Th4ReCSb2 in P-3m1, (10-12) slab
functional: ML-DFT (r2SCAN)
work function: 3.39 eV

Ta5Mo4 in I4/mmm
functional: ML-DFT (r2SCAN)
shear modulus: 78 GPa

Sr2LaTaO6 in Pc, (1 1 -1) slab
functional: ML-DFT (r2SCAN)
ionization energy: 4.83 eV

Hf2Mn3BN4 in C2/m
functional: ML-DFT (r2SCAN)
shear modulus: 123 GPa

CoTi4(PO4)6 in P-1
functional: ML-r2SCAN+U and HSE06
static permittivity: 11.7

In2Co2CuNi in P21/m
functional: ML-DFT (r2SCAN)
energy of formation: 0.04 eV/atom

SmInS3 in Pmc21
functional: ML-hybrid DFT (HSE06)
remark: 4f levels left out
predicted band gap: 2.18 eV

La(001)–ZrO2(210) (polar orthorhombic hafnia structure) interface
functional: ML-r2SCAN+rVV10
remark: this method failed a lab check
work of separation: 1.73 J/m²

La20Cu9O40 in P-1, copper–lanthanum anti-site defect pair, charge: 0
functional: ML-DFT (r2SCAN)
energy to exchange two nearby atoms: 2.13 eV

Ge(SeO3)2 in P21/c, Ge self-interstitial
functional: ML-hybrid DFT (HSE06)
remark: further charges may be stable
transition level above valence band (+1/0): 2.98 eV

K5Al3F14 in P4/mnc, (001) surface
functional: ML-DFT (r2SCAN)
ionization energy: 6.75 eV

Cu(001)–RuB2(110) (ruthenium diboride structure) interface
functional: ML-r2SCAN+rVV10
remark: this method failed a lab check
work of separation: 3.55 J/m²